Calculated results with some random noise added

approximate r2SCAN gives Ga-site B with an adjacent Ga vacancy in charge state -3 in Ga2O3 (C2/m) (β-phase) a migration energy (along [0 1 0]) of 2.26 eV.
approximate r2SCAN gives the +1 state of K(i) in BN (hexagonal) a long-range migration barrier (within the (0 0 1) plane) of 0.39 eV.